Estimates, from a fitted model

For each compound: ML-estimated electrical resistivity [μΩ cm]; ML-estimated shear modulus [gigapascals]; ML-estimated formation enthalpy [eV per atom]; ML-estimated Debye temperature [K]; ML-estimated melting temperature [K]
LaAl$_{2}$Au$_{3}$ is 54 35 -0.68 219 1564
FeLa$_{2}$ is 212 12 0.02 149 877
Sn$_{2}$MnGa is 97 38 -0.13 267 787
HfTiInCu is 36.5 55 -0.28 292 1479
LaFeBi$_{3}$ is 172 23 -0.40 150 1076
Gd$_{4}$MgGe$_{4}$Ru$_{2}$ is 149 52 -0.79 277 1727
GdP$_{2}$La$_{2}$ is 130 36 -1.46 247 2014
PrGe2Rh2C is 97 62 -0.65 330 1654
LiPt$_{3}$ is 14.0 77 -0.36 276 1679
Pm-3m Tb3SnC is 62 65 -0.75 313 2149
Ce2Ni2Pb is 84 27 -0.50 193 1271
BNiAsO is 164 42 -0.92 338 1264
NdAl4Si2Au is 44.1 48 -0.50 371 1364
P6222 Zr0.4Ti0.6Si2 is 21.5 110 -0.62 642 1841
VSiAs is 165 100 -0.47 539 1685
MgGa2Cu is 12.4 38 -0.19 330 774